Surrogate-model predictions

With ML-predicted r²SCAN+rVV10, we obtain for SrRuO3(100) on cubic La2O3(110) (remark: this method failed a lab check: work of separation) a work of interfacial separation of 1.8 J/m^2. Calculations on Cmmm Ta5B6(010) on F-43m ZnS(110) with ML-predicted r²SCAN+rVV10 (remark: this method failed a lab check: work of separation) yield a work of interfacial separation of 1.2 J/m^2. With ML-predicted r²SCAN+rVV10, we obtain for Pm-3m ScAl3(111) on Pm-3m Ti3AlN(111) a work of interfacial separation of 3.5 J/m^2. With ML-predicted r²SCAN+rVV10, we obtain for Nd(0001) on Sr4As2O(001) (remark: this method failed a lab check: work of separation) a work of interfacial separation of 0.8 J/m^2. With ML-predicted r²SCAN+rVV10, we obtain for TaIr3(100) on CuAlTe2(001) (remark: this method failed a lab check: work of separation) a work of interfacial separation of 2.9 J/m^2. Calculations on Pnma NiGe(101) on Pm-3m ZrRu(111) with ML-predicted r²SCAN+rVV10 yield a work of interfacial separation of 4.1 J/m^2. Calculations on P63/mmc Ru(0001) on R-3m Bi4Se3(0001) with ML-predicted r²SCAN+rVV10 yield a work of interfacial separation of 2.3 J/m^2. With ML-predicted r²SCAN+rVV10, we obtain for Al(111) on PdSi(011) a work of interfacial separation of 1.9 J/m^2. Calculations on HfSi(110) on Pd4S(100) with ML-predicted r²SCAN+rVV10 yield a work of interfacial separation of 4 J/m^2. With ML-predicted r²SCAN+rVV10, we obtain for La4Ti3O12(10-14) on GaP(100) a work of interfacial separation of 1.4 J/m^2. With ML-predicted r²SCAN+rVV10, we obtain for the Mg(0001)/TiSi(210) interface (remark: this method has passed no lab check, and failed one on pairs that react) a work of separation (WoS) of 1.6 J/m^2. With ML-predicted r²SCAN+rVV10, we obtain for NbB(111) on NbTe4(111) a work of interfacial separation of 2.1 J/m^2. With ML-predicted r²SCAN+rVV10, we obtain for Pd(111) on Sr3BiN(110) (remark: this method failed a lab check: work of separation) a work of interfacial separation of 1.5 J/m^2. Calculations on MoGe2(101) on SrZn2P2(0001) with ML-predicted r²SCAN+rVV10 (remark: this method failed a lab check: work of separation) yield a work of interfacial separation of 1.5 J/m^2. With ML-predicted r²SCAN+rVV10, we obtain for the Ir(111)/NiGe(210) interface (remark: this method has passed no lab check, and failed one on pairs that react) a work of separation (WoS) of 3.4 J/m^2. With ML-predicted r²SCAN+rVV10, we obtain for Fm-3m Li2O(111) on Fdd2 PdF4(100) a work of interfacial separation of 2 J/m^2. With ML-predicted r²SCAN+rVV10, we obtain for the Cd(0001)/LaGaO3(100) interface (remark: this method failed a lab check: a work of adhesion's change between two substrates) a work of separation (WoS) of 0.7 J/m^2. Calculations on Pm-3m MgAu(110) on Fm-3m Li2Se(111) with ML-predicted r²SCAN+rVV10 (remark: this method failed a lab check: work of separation) yield a work of interfacial separation of 0.5 J/m^2. With ML-predicted r²SCAN+rVV10, we obtain for P63/mmc Co(0001) on P-62m CaAgAs(10-10) (remark: this method failed a lab check: work of separation) a work of interfacial separation of 2.4 J/m^2. Calculations on Fd-3m Ge(100) on I-42m Cu2WS4(001) with ML-predicted r²SCAN+rVV10 yield a work of interfacial separation of 0.4 J/m^2. With ML-predicted r²SCAN+rVV10, we obtain for Os(10-11) on Ni(100) a work of interfacial separation of 5.2 J/m^2. With ML-predicted r²SCAN+rVV10, we obtain for Mg(0001) on ThTe(110) a work of interfacial separation of 1.2 J/m^2. With ML-predicted r²SCAN+rVV10, we obtain for hexagonal ZnS(0001)A [4H polytype] on Si(111) a work of interfacial separation of 1.6 J/m^2. Calculations on Sr4P2O(101) on Rb2S(111) with ML-predicted r²SCAN+rVV10 yield a work of interfacial separation of 0.4 J/m^2. Calculations on Ca3Ti2O7(100) on BaWO4(001) with ML-predicted r²SCAN+rVV10 yield a work of interfacial separation of 1.2 J/m^2. With ML-predicted r²SCAN+rVV10, we obtain for I4/mmm MoSi2(101) on I4/mmm SrGa4(103) a work of interfacial separation of 2 J/m^2. Calculations on R-3 Mo3Te4(10-11) on R-3c RhF3(01-12) with ML-predicted r²SCAN+rVV10 (remark: this method failed a lab check: work of separation) yield a work of interfacial separation of 1.1 J/m^2. Calculations on TaRu(110) on MoP(0001) with ML-predicted r²SCAN+rVV10 yield a work of interfacial separation of 5.5 J/m^2. With ML-predicted r²SCAN+rVV10, we obtain for VIr3(110) on TaP(001) a work of interfacial separation of 5.5 J/m^2. Calculations on Fm-3m YB12(111) on I4/mcm W2B(101) with ML-predicted r²SCAN+rVV10 yield a work of interfacial separation of 5.4 J/m^2. Calculations on Cr3C(010) on PdCoO2(01-12) with ML-predicted r²SCAN+rVV10 yield a work of interfacial separation of 4.3 J/m^2. Calculations on Ta2AlC(0001) on ScSi(001) with ML-predicted r²SCAN+rVV10 yield a work of interfacial separation of 3.7 J/m^2.